CsSrTaS4 (P21/m) by ML-r2SCAN meta-GGA -> directionally averaged lattice thermal conductivity κl at 300 K for a monoisotopic composition (Peierls–Boltzmann equation, r2SCAN) 0.5 W m-1 K-1
BaCo3O4 (P43212) by ML-r2SCAN meta-GGA -> directionally averaged lattice thermal conductivity κl at 300 K for a monoisotopic composition (Peierls–Boltzmann equation, r2SCAN) 2.3 W m-1 K-1
SrV3O7 (P-4m2), temperature: 300 by ML-r2SCAN meta-GGA -> directionally averaged lattice thermal conductivity κl at 300 K for a monoisotopic composition (Peierls–Boltzmann equation, r2SCAN) 3 W m-1 K-1
Al2Ge2Te4Zr (Fdd2, #43) by ML-r2SCAN+rVV10 -> directionally averaged lattice thermal conductivity κl at 300 K for a monoisotopic composition (Peierls–Boltzmann equation, r2SCAN) 5 W m-1 K-1
Ge2Se6Si (Ibam, #72), temperature: 300 by ML-r2SCAN+rVV10 -> directionally averaged lattice thermal conductivity κl at 300 K for a monoisotopic composition (Peierls–Boltzmann equation, r2SCAN) 1.6 W m-1 K-1
Cs2O4PRb (Imm2, #44), T = 300 K by ML-r2SCAN meta-GGA -> monoisotopic lattice thermal conductivity 0.7 W m-1 K-1
Mg2GaSbAs3P (Pc), temperature: 300 by ML-r2SCAN meta-GGA -> directionally averaged lattice thermal conductivity κl at 300 K for a monoisotopic composition (Peierls–Boltzmann equation, r2SCAN) 13 W m-1 K-1
AlIO (Pmmn, #59), T = 300 K by ML-r2SCAN+rVV10 -> monoisotopic lattice thermal conductivity 11 W m-1 K-1
Sr3CaSi2B2O11 (C2), at 300 K by ML-r2SCAN meta-GGA -> monoisotopic lattice thermal conductivity 2.7 W m-1 K-1
YLiO2 (P63/mmc), temperature: 300 by ML-r2SCAN meta-GGA -> directionally averaged lattice thermal conductivity κl at 300 K for a monoisotopic composition (Peierls–Boltzmann equation, r2SCAN) 8 W m-1 K-1
Ca3GaNO3 (P3m1, #156), temperature: 300 by ML-r2SCAN meta-GGA -> directionally averaged lattice thermal conductivity κl at 300 K for a monoisotopic composition (Peierls–Boltzmann equation, r2SCAN) 9 W m-1 K-1
GeMoO20Sn8 (Cmm2, #35), temperature: 300 by ML-r2SCAN meta-GGA -> directionally averaged lattice thermal conductivity κl at 300 K for a monoisotopic composition (Peierls–Boltzmann equation, r2SCAN) 24 W m-1 K-1
AlAs2KSi (P63mc, #186) by ML-r2SCAN+rVV10 -> directionally averaged lattice thermal conductivity κl at 300 K for a monoisotopic composition (Peierls–Boltzmann equation, r2SCAN) 8 W m-1 K-1
Co3I6O6Sb4 (R3, #146), T = 300 K by ML-r2SCAN+U -> monoisotopic lattice thermal conductivity 1.0 W m-1 K-1
La2ZrSe5 (Pnma) by ML-r2SCAN+rVV10 -> directionally averaged lattice thermal conductivity κl at 300 K for a monoisotopic composition (Peierls–Boltzmann equation, r2SCAN) 1.6 W m-1 K-1
Ca2O24Pd3Sb6Sr (P21/c, #14), T = 300 K by ML-r2SCAN meta-GGA -> monoisotopic lattice thermal conductivity 6 W m-1 K-1